Estimated by a model fitted to DFT

1. bulk hexagonal BN, Ti replacing a B atom beside Hf replacing a B atom: ML-predicted HSE06 (remark: shallow levels aren't counted) transition level above valence band (-1/-2) 5.36 eV
2. 4H-SiC, nearest-neighbor pair of Be replacing a Si atom and substitutional Au on the Si sublattice: ML-HSE06 (remark: shallow levels aren't counted) transition level above valence band (0/-1) 0.53 eV
3. baddeleyite-type HfO2, I on O's site next to S on O's site: estimated HSE06 (remark: shallow levels aren't counted) (+3/+1) level measured from the valence band maximum 2.06 eV
4. zinc-blende InP (F-43m), In on P's site next to Mo on In's site: estimated HSE06 (remark: shallow levels aren't counted) ε(0/-1) referenced to the valence band edge 1.1 eV